This document contains no calculations or measurements, only machine-learned estimates of what each named method would give. Some random noise has been added.

Within the ML-HSE06 approximation, the binding energy of the complex (energy released on pairing) for neutral pair from neutral constituents for the Na-O pair (Na_i–O_i) in rhombohedral AlLaO3 (No. 167) takes the value about 2.5 eV.
Property: relaxed interfacial work of separation; system: Cu(111)/La$_2$SiO$_5$(100) (X1 oxyorthosilicate type) with 6.7e14 atoms/cm² of S between film and substrate (remark: this method failed a lab check: a work of adhesion's change between two substrates); ML-r²SCAN+rVV10 value: 0.60 J/m^2.
For a system consisting of Fe at an interstitial site at an interface site in the PdCu$_3$/Si(111) stack (remark: an idealized interface), the ML-r²SCAN segregation energy is about -1.85 eV.
Modelling the RuAl(110)/W$_2$C(101) (ζ-Fe2N type) stack with O at 4.7 atoms per nm² between the layers (remark: not checked against measurements) with ML-r²SCAN, one finds that the interfacial work of separation is about 1.7 J/m^2.
Entry for Hf-terminated HfB$_2$(0001) (aluminium diboride type) covered first with 0.44 ML of Si and then with Al(111) (remark: this method has passed no lab check, and failed one on pairs that react): ML-r²SCAN+rVV10 relaxed work of separation = 2.0 J/m^2.
The pairing energy for neutral pair from neutral constituents (energy released on pairing) for scandium on the germanium site neighboring selenium on the germanium site (ScGe–SeGe) in zincblende Si₀.₅Ge₀.₅ (ordered alloy), according to ML-HSE06, is 1.25 eV.
What does ML-HSE06 give for the pair binding energy (energy cost of separating the pair) for neutral defects of a Cl–Cr defect pair (ClGe–CrGe) in diamond-cubic Ge? 1.66 eV.
For reference, the ML-r²SCAN interfacial dopant segregation energy for a single Pt interstitial at the interface of Si(111) with an overlayer of Pt (fcc) (remark: an idealized interface) is about -2.08 eV.
The ML-r²SCAN number for the relaxed work of separation (cost per unit area of detaching the film, with the impurity on the more favourable face) of the Sb(0001)/W$_2$C(111) (ζ-Fe2N type) boundary decorated with 6.8 atoms/nm² of B (remark: not checked against measurements) is 0.5 J/m^2.
Turning to substitutional Bi placed at the NiSi$_2$-on-Si(110) interface (remark: an idealized interface), the ML-r²SCAN segregation energy amounts to about -0.51 eV.
For the Al_i defect trapped by a vacancy decorated with two In on adjacent substitutional sites in Ge (germanium), the incremental binding energy (separate cluster and interstitial minus the combined complex, all neutral) expected from ML-HSE06 is about 3.22 eV.
In this work, the best-site segregation energy for the Na (bcc)/Si(001) heterointerface hosting a single Hf interstitial (remark: an idealized interface) at the ML-r²SCAN level is about -1.86 eV.
